Estimated by a model fitted to DFT

nickel arsenide (10-11) covered by iridium(111)
functional: surrogate r²SCAN+rVV10
work of interfacial separation: 3.25 J/m^2

Ba$_{3}$P$_{4}$(100) covered by titanium monoboride (210)
functional: surrogate r²SCAN+rVV10
remark: this method failed a lab check: work of separation
work of interfacial separation: 2.21 J/m^2

cadmium(0001) covered by ruthenium(10-10)
functional: surrogate r²SCAN+rVV10
work of interfacial separation: 2.85 J/m^2

I-42d AgAlTe2(101) on F-43m AgI(110)
functional: surrogate r²SCAN+rVV10
work of interfacial separation: 0.31 J/m^2

lanthanum hexaboride (111) covered by VNi$_{3}$(112)
functional: surrogate r²SCAN+rVV10
work of interfacial separation: 3.14 J/m^2

Fm-3m Au(111) on R-3m GeSb2Te4(0001)
functional: surrogate r²SCAN+rVV10
remark: this method failed a lab check: work of separation
work of interfacial separation: 0.73 J/m^2

LuRh$_{2}$(110) covered by YPt$_{3}$(110)
functional: surrogate r²SCAN+rVV10
work of interfacial separation: 4.36 J/m^2

SrHg(100) covered by tetragonal molybdenum dioxide (001)
functional: surrogate r²SCAN+rVV10
work of interfacial separation: 2.04 J/m^2

YAg(100) covered by scandium monogermanide (111)
functional: surrogate r²SCAN+rVV10
work of interfacial separation: 2.11 J/m^2

AuZn(110) covered by ditungsten carbide (101)
functional: surrogate r²SCAN+rVV10
work of interfacial separation: 3.27 J/m^2

magnesium telluride (10-10) covered by lanthanum tristannide (100)
functional: surrogate r²SCAN+rVV10
remark: this method failed a lab check: work of separation
work of interfacial separation: 0.72 J/m^2

Ti$_{2}$GaN(10-11) covered by lithium(110)
functional: surrogate r²SCAN+rVV10
work of interfacial separation: 1.77 J/m^2

Cmcm CaPtO3(010) on P-3m1 SrMg2N2(0001)
functional: surrogate r²SCAN+rVV10
work of interfacial separation: 1.5 J/m^2

magnesium(10-11) covered by LaPb$_{3}$(100)
functional: surrogate r²SCAN+rVV10
work of interfacial separation: 1.24 J/m^2

bcc tungsten(110) covered by nickel(100)
functional: surrogate r²SCAN+rVV10
work of interfacial separation: 5.34 J/m^2

Ti$_{2}$GaN(0001) covered by nickel germanide (001)
functional: surrogate r²SCAN+rVV10
work of interfacial separation: 3.98 J/m^2

Ge$_{2}$As$_{2}$Te$_{5}$(0001) covered by LaCu$_{2}$(10-11)
functional: surrogate r²SCAN+rVV10
remark: this method failed a lab check: work of separation
work of interfacial separation: 1.4 J/m^2

P63/mmc ZrNi3(0001) on Fm-3m KCl(100)
functional: surrogate r²SCAN+rVV10
remark: this method failed a lab check: work of separation
work of interfacial separation: 0.62 J/m^2

Pm-3m CsHgF3(100) on Fm-3m CaF2(111)
functional: surrogate r²SCAN+rVV10
work of interfacial separation: 0.59 J/m^2

Im-3m Nb(111) on P63/mmc Pm(0001)
functional: surrogate r²SCAN+rVV10
work of interfacial separation: 2.86 J/m^2

I4/mmm NbGa3(101) on Pm-3m PrCd(111)
functional: surrogate r²SCAN+rVV10
work of interfacial separation: 2.69 J/m^2

barium magnesium niobate (11-20) covered by cesium hexachlorostannate (110)
functional: surrogate r²SCAN+rVV10
work of interfacial separation: 0.61 J/m^2

cobalt disilicide (111) covered by cesium(110)
functional: surrogate r²SCAN+rVV10
work of interfacial separation: 1.15 J/m^2

Cmcm TaB(001) on Imma BaAg2(112)
functional: surrogate r²SCAN+rVV10
work of interfacial separation: 2.16 J/m^2

CoSn(0001) covered by TiW(111) [bcc (111)]
functional: surrogate r²SCAN+rVV10
work of interfacial separation: 4.61 J/m^2

tantalum digermanide (10-10) covered by Nb$_{3}$S$_{4}$(10-10)
functional: surrogate r²SCAN+rVV10
work of interfacial separation: 2.34 J/m^2

Cmcm Zr3AlN(010) on Fm-3m LaBi(100)
functional: surrogate r²SCAN+rVV10
work of interfacial separation: 1.98 J/m^2

P63/mmc Pm(0001) on R-3m KLaS2(0001)
functional: surrogate r²SCAN+rVV10
remark: this method failed a lab check: work of separation
work of interfacial separation: 0.41 J/m^2

P6222 NbGe2(0001) on P63/mmc MoSe2(0001)
functional: surrogate r²SCAN+rVV10
remark: this method failed a lab check: work of separation
work of interfacial separation: 0.71 J/m^2

ditantalum silicide (112) covered by AuSn(0001)
functional: surrogate r²SCAN+rVV10
work of interfacial separation: 3.29 J/m^2

Co$_{2}$MnSi(110) covered by titanium monoxide (201)
functional: surrogate r²SCAN+rVV10
work of interfacial separation: 2.89 J/m^2

Nb$_{2}$AlC(0001) covered by TbHg(100)
functional: surrogate r²SCAN+rVV10
work of interfacial separation: 3.32 J/m^2